* Zn4Ni7Sc3 in C2/m: ML-r2SCAN meta-GGA formation energy -0.37 eV/atom
* Mn2TiC2 in R-3m: ML-DFT-LDA estimated E_gap 0.00 eV
* InNi4Nd4 in Immm: ML-DFT (PBEsol) bulk modulus B 77 GPa
* (20-1) Pd3Ta4Te16 surface in C2/m: ML-r²SCAN+rVV10 work function φ 4.85 eV
* Cr3Tc2 in I4/mmm, (100) surface: ML-r²SCAN+rVV10 work function φ 4.03 eV
* Ti7LiN8 in Pmmm, neutral missing N atom (V_N), N-rich conditions: ML-r2SCAN meta-GGA defect formation enthalpy ΔH_f 2.85 eV
* BiInAu in C2/m: ML-r²SCAN+rVV10 bulk modulus B 61 GPa
* MgTiRhIn in F-43m, (110) surface: ML-r²SCAN+rVV10 ionization potential 4.20 eV
* RaGeAs2 in C2/c: ML-HSE06+D3 formation energy -0.67 eV/atom
* Mn6TiZrC8 in P4bm: ML-r2SCAN meta-GGA plasma frequency 2.18 eV
* La6MgGaAg in R-3m, (0001) surface: ML-r2SCAN meta-GGA γ_surf 0.77 J m⁻²
* KMg2Si2 in I4/mmm, (100) surface: ML-r2SCAN meta-GGA γ_surf 0.62 J m⁻²
* InAs (110) with a Pd3B overlayer: ML-r2SCAN meta-GGA energy per unit interface area 0.35 J m⁻²
* K3LuSc3TlSe8 in Pc: ML-G0W0 with spin-orbit coupling estimated E_gap 2.44 eV
* LaNiIrSnSb in P4/nmm: ML-r2SCAN meta-GGA bulk modulus B 122 GPa
* PbSiO3 in C2/c, missing Pb atom (V_Pb): ML-DD-RSH-CAM (remark: further charges may be stable) charge-state transition level (+1/0) referenced to the VBM 1.15 eV
* Ba2SrC4N2 in P21/c: ML-r2SCAN meta-GGA ε_∞ (r2SCAN) 4.50
* Ga6In7Y3O24 in I4132: ML-r²SCAN+U G 64 GPa
* amorphous Zn2Nd2O5 on monolayer MoTe2: ML-r²SCAN with hybrid band edges (remark: a learned potential made the glass; this method failed a lab check; 4f levels left out) CBO (Zn2Nd2O5 relative to MoTe2) 1.88 eV
* Nb2CS2/1L-TiS3 contact: ML-r²SCAN+rVV10 with HSE06 band edges (remark: this method failed a lab check) Schottky barrier height for electrons 0.84 eV
* (001) GaDyO3 surface in Pnma: ML-r2SCAN meta-GGA γ_surf 1.59 J m⁻²
* AuCu3-type TmIn3 (100)/SiC (100) (F-43m) stack: ML-r²SCAN+rVV10 with HSE06 band edges (remark: this method failed a lab check; 4f levels left out) Schottky barrier height for electrons 0.53 eV
* interface between Al3Ni and a-ZrO2: ML-r2SCAN meta-GGA (remark: a learned potential made the glass) W_sep (unrelaxed) 1.92 J m⁻²
* TiTa2GeCr5 in Imm2: ML-r2SCAN meta-GGA formation energy -0.02 eV/atom